These calculated values have been blurred a little, so none is exact.

Method: approximate r2SCAN; property: segregation energy at the most favourable site; structure: B in Co at 700 K; value: about -1.9 eV.
The approximate r2SCAN result for the diffusion activation energy Q of migration of the Pt_Mo–V_Mo pair in Mo is 3.8 eV.
With the approximate r2SCAN functional, the three-dimensional diffusion barrier (upper limit) for interstitial Na (Na_i) diffusion in ordered zinc-blende In0.5Ga0.5As (q = +1) works out to about 1.25 eV.
Checked the approximate r2SCAN GB segregation free energy for titanium containing dissolved silicon at 400 kelvin and got about -0.2 eV.
The approximate HSE06 3D migration energy barrier E_m for N migration by the vacancy mechanism in GaP (F-43m, zinc-blende, on P's site, paired with a vacancy of P, charge -1) is 2.5 eV.
The table lists the approximate r2SCAN migration energy barrier along the [0 0 1] direction for interstitial Ca (Ca_i) diffusion in orthorhombic Si2N2O (q = +2) as about 0.71 eV.
Here the conduction band step from Ag5SbS4 to PbSe for Fm-3m PbSe(111) on Cmc21 Ag5SbS4(010) is given by approximate r²SCAN+rVV10 with HSE06 band edges as 0.2 eV.
We report the approximate HSE06 complex binding energy (neutral pair from neutral constituents, positive if bound) for the Se_P-V_In complex in InP (remark: Se_P–v_In can rearrange into a lower defect; v_In(0) can rearrange into a lower defect; the host may rearrange around v_In(0); v_In can rearrange into a lower defect) as about 1.70 eV.
Going by approximate HSE06, the 3D migration energy barrier E_m for Sb migration by the interstitial mechanism in Cu2O (Pn-3m, cuprite, charge +1) (remark: The lowest form's or the saddle's largest moves, in the smaller cell and then in HSE06, add up to over 0.8 Å, so HSE06's value is less sure; In HSE06, in the smaller cell, the end of a hop relaxed to below the form that HSE06's barrier counts from, so that barrier may be too low by about 0.2 eV) should be about 0.8 eV.
At the approximate r2SCAN level, the three-dimensional diffusion barrier (upper limit) for Al migration by the vacancy mechanism in GaN (P63mc, wurtzite, on Ga's site, paired with a vacancy of Ga, charge -3) is about 2.6 eV.
The approximate PBE0 prediction for the (2+/+) charge transition level above the VBM of La on Hf's site next to a vacancy of O in monoclinic HfO2 (P21/c) is about 0.2 eV.
For InP/MgSe on a (110) InP substrate (remark: this method failed a lab check: barrier for electrons), we find the approximate HSE06+SOC conduction band step from InP to MgSe to be about 0.9 eV.
